Estimated by a model fitted to DFT

## α-quartz SiO2 (P3221), Ge on Si's site next to interstitial N
estimated DFT-HSE06 results
remark: shallow levels aren't counted
(1-/0) CTL above the VBM: 3.74 eV

## hexagonal lanthanum(III) oxide, As–B defect pair (AsO–BLa)
ML-predicted DFT-HSE06 results
remark: shallow levels aren't counted
(1-/0) CTL above the VBM: 2.7 eV

## theta-aluminium oxide, Cl–Co defect pair (Cl_{O}–Co_{i})
ML-estimated DFT-HSE06 results
remark: shallow levels aren't counted
(2+/3+) CTL above the VBM: 1.78 eV

## 4H-carborundum, defect pair of In incorporated on the Si sublattice and vanadium incorporated on the Si sublattice
surrogate DFT-HSE06 results
remark: shallow levels aren't counted
(2-/1-) CTL above the VBM: 2.58 eV